Estimated by a model fitted to DFT

Calculations on an extra, interstitial Li atom beside Ta on the Hf site in polar orthorhombic HfO2 with estimated HSE06 yield an energy released by the reaction Ta_Hf(-3) + Li_i(+1) → Ta_Hf–Li_i(-2) of 1.22 eV.

With ML-predicted HSE06, we obtain for an extra, interstitial K atom beside Ge at a Ga site in cubic GaAs a binding energy (positive if they attract) (Ge_Ga(+1) + K_i(+1) + 2 e⁻ → Ge_Ga–K_i(0)) of -0.06 eV.

With estimated HSE06, we obtain for the Al_Si substitutional defect and W substituting for Si side by side in sinoite (Si2N2O) a binding energy (positive if they attract) (Al_Si(-1) + W_Si(-1) → Al_Si–W_Si(-2)) of -0.55 eV.

With ML-predicted HSE06, we obtain for substitutional Zn on the Ge site and In occupying one Ge site on neighbouring sites in Ge-I a pair binding energy at total charge -3 of -0.88 eV.

Calculations on a Cl interstitial next to a N_i interstitial in beta-Ga2O3 (C2/m) with surrogate HSE06 yield a binding energy with pair and constituents neutral of 1.21 eV.

With ML-predicted HSE06, we obtain for Ga substituting for Al with La on the Al sublattice as its nearest neighbour in wurtzite AlN a binding energy (attraction positive) for Ga_Al(0) + La_Al(+1) → Ga_Al–La_Al(+1) of 0.09 eV.

With ML-HSE06, we obtain for the Si-on-C substitution as a nearest neighbour of the C monovacancy in 4H-SiC a binding energy (positive if they attract) (Si_C(0) + v_C(0) → Si_C–v_C(0)) of 1.21 eV.

Calculations on a complex of a single Hf atom replacing Al and Li occupying one Al site at nearest-neighbour separation in sapphire (Al2O3) with surrogate HSE06 yield a fixed-charge binding energy (q = +2) of 0.08 eV.

With ML-HSE06, we obtain for Sr at a B site beside substitutional Mg on the B sublattice in bulk hexagonal BN a binding energy (positive if they attract) (between neutral defects) of 2.22 eV.

Calculations on Pt occupying one Si site immediately neighbouring the Cr interstitial in Si-I with ML-estimated HSE06 yield a binding energy with the Fermi level at mid-gap of 1.05 eV.

With ML-predicted HSE06, we obtain for the Fe_Mg-Na_Mg complex in rock-salt MgO a charge-neutral pair binding energy of 3.67 eV.

With estimated HSE06, we obtain for C on the O site next to Re substituting for Si in α-quartz SiO2 a charge-conserving binding energy for C_O(-2) + Re_Si(0) → C_O–Re_Si(-2) of 1.59 eV.

With ML-estimated HSE06, we obtain for N occupying one O site as a nearest neighbour of the O_i defect in monoclinic ZrO2 a pair binding energy at total charge +1 of 2.19 eV.

With ML-HSE06, we obtain for the 1NN complex of a vacancy on the Zn sublattice with the Ag_Ga substitutional defect in InGaZnO4 (P2/m) (an ordered alloy) a binding energy of the pair in charge state -3 of -0.15 eV.